## HfTe4H4O14 (C2/c)
ML-r2SCAN+rVV10 results
elastic constant (C44): 34 GPa

## MgCl2 (I-42d)
ML-r2SCAN+rVV10 results
elastic constant (C44): 8 GPa